ML-r²SCAN with HSE06's shift gives a-ZrTeS (atomic ratio Zr:Te:S = 36:41:23) (remark: a learned potential made the glass; this method failed a lab check) a predicted optical band gap E_g from the Tauc plot of 1.5 eV.
ML-DFT (r2SCAN) predicts that K4CaBr6 [R-3c] has a predicted E_gap of 5.0 eV.
ML-DFT (r2SCAN) predicts that an amorphous SiO2/HfO2 gate stack with 75% Tb–25% Ga oxide dipole layer (remark: a learned potential made the glass; this method failed a lab check; the HfO2 is largely crystalline) has a Vth change of -0.32 V.
ML-r²SCAN+rVV10 gives MgCdSb4 [F222] a hole effective mass of 0.5 m0.
ML-DFT (r2SCAN) predicts that the SrCa3Co8N8 (110) surface [P4_1] has a surface energy γ of 1.2 J/m².
ML-hybrid DFT (HSE06) predicts that Ba3CaP2N6 [P-3m1] has an ion-clamped dielectric constant of 4.4.
ML-DFT (r2SCAN) predicts that Cs5Rb4AuO [Cmcm] has a shear modulus G of 3.6 GPa.
ML-DFT (r2SCAN) predicts that ScHf3Ni12 [P4/mmm] has a K_0 of 189 GPa.
ML-r²SCAN+rVV10 predicts that YTeO3(NO3) [Cmce] has a hole effective mass of 3 m0.
ML-HSE06 with spin–orbit coupling predicts that the InAlSb (6.25% In)/InAlSb (31.25% In) heterojunction, coherently strained to (001)-oriented InP (remark: this method failed a lab check) has a VBO (In0.0625Al0.9375Sb relative to In0.3125Al0.6875Sb) of -0.2 eV.
ML-DFT (r2SCAN) predicts that the (001) surface of B15Sb4Ir2Os12 [Pmmm] has a work function Φ of 4.7 eV.
ML-DFT (r2SCAN) predicts that Ti5Ir6Au [Immm] has a predicted E_gap of 0.0 eV.
ML-r²SCAN+rVV10 gives the Sn2GeAs4 (110) surface [P-42c] a surface energy γ of 0.7 J/m².
ML-DFT (r2SCAN) predicts that Ti3NbC3 [Cmcm] has an intraband plasma frequency of 3.0 eV.
ML-DFT (r2SCAN) gives Ti18Al3Cu9Ge2Au [P21/m] a predicted E_gap of 0.0 eV.
ML-r²SCAN with HSE06's shift predicts that amorphous Sb25Ga10Y62Se3 (remark: a learned potential made the glass; this method failed a lab check) has a predicted optical band gap E_g from the Tauc plot of 2.2 eV.
ML-r²SCAN with HSE06 band edges predicts that N on O's site in Sb3AsO8 [P-421m] (remark: further charges may be stable) has an acceptor ionization energy (0/-1) of 0.9 eV.
ML-r²SCAN+D4 gives the Ge4SeTe3 (001) surface [P-1] an IP of 4.6 eV.
ML-DFT (r2SCAN) predicts that the Rb5CuAs2 (10-10) surface [P6_3/mmc] (from the bulk band edges) has an IP of 1.7 eV.
ML-r²SCAN+rVV10 predicts that the single-layer Sb2Te3/Td-MoTe2 interface has an unrelaxed work of adhesion of 0.3 J/m².
ML-DFT (r2SCAN) gives Ag4Ga3Mg [C2/m] a shear modulus G of 19 GPa.
ML-r²SCAN with HSE06's shift predicts that amorphous Ge48S33Te19 (remark: a learned potential made the glass; this method failed a lab check) has a predicted optical band gap E_g from the Tauc plot of 0.7 eV.
ML-DFT (r2SCAN) gives KBi3O4I2 [Amm2] a K_0 of 36 GPa.
an ML model of a learned potential predicts that a-Si–Al–Ti–O (21.5 at.% Si, 11.3 at.% Al, 2.5 at.% Ti and 64.8 at.% O) has a volumetric mass density of 2.4 g/cm^3.